Estimated by a model fitted to DFT

Formula & Space group & Case & Theory & Remark & Result \\
\hline
o-HfO2 & Pca21 & Sr substituting for Hf next to W in place of one Hf atom & ML-estimated HSE06 & - & association energy for Sr_Hf(-2) + W_Hf(+1) → Sr_Hf–W_Hf(-1) 0.63 eV \\
zinc-blende GaSb & - & Sr substituting for Ga next to a missing Ga atom & estimated HSE06 & shallow levels aren't counted & -1/-2 level, VBM-referenced 0.19 eV \\
bulk 2H-WS2 & - & Si_W-V_S complex & surrogate HSE06 & - & binding energy (attraction positive) for Si_W(-2) + v_S(0) → Si_W–v_S(-2) 0.4 eV \\
InGaZnO4 & P2/m & 1NN complex of N substituting for O with substitutional Al on the In site, an ordered alloy & ML-HSE06 & - & binding energy, neutral complex from neutral partners -0.03 eV \\
zinc-blende ZnSe & F-43m & one Si atom in place of a host Se atom next to a vacancy on the Se sublattice & ML-estimated HSE06 & - & Fermi-level-dependent binding energy at mid-gap 1.35 eV \\
wurtzite GaN & P63mc & I_N-Be_i pair & surrogate HSE06 & - & energy lowering upon pairing, I_N(+2) + Be_i(+2) → I_N–Be_i(+4) -1.56 eV \\
quartz-type GeO2 & - & O occupying one Ge site with Sn at a site normally held by Ge as its nearest neighbour & ML-predicted HSE06 & shallow levels aren't counted & transition level for +2/+1 relative to the VBM 0.74 eV \\
Si2N2O & - & +3 state of interstitially diffusing Cr, orthorhombic & ML-predicted r2SCAN & - & migration barrier 0.7 eV \\